Estimates for ideal, clean interfaces

[ML-predicted r2SCAN+rVV10] ZrS₃(001) covered by Sm(0001) (remark: this method failed a lab check: work of separation): work of separation = 2.57 J/m²
[ML-predicted r2SCAN+rVV10] Al₃Sc(111)–SiO₂(101) (α-cristobalite structure) interface (remark: this method failed a lab check: a work of adhesion's change between two substrates): work of separation = 0.29 J/m²